Surrogate-model predictions:

[ML-r²SCAN] CuBeGe in R-3m: predicted E_gap = 0.00 eV
[ML-r2SCANh] Li2Al2TeSe3 in C2: predicted E_gap = 3.77 eV
[ML-r²SCAN] tetragonal Ag2InSc2 in I4_1/amd, no. 141: predicted E_gap = 0.00 eV
[ML-r²SCAN] Ca3Rh2Zn9 in P21/c: predicted E_gap = 0.00 eV